crystal & functional & remark & work of separation [J/m2] \\
\hline
Ir(001) on Ti-ended Ti5Si3(10−11) (Mn5Si3 structure) & ML-r2SCAN+rVV10 & this method failed a lab check & 5.7 \\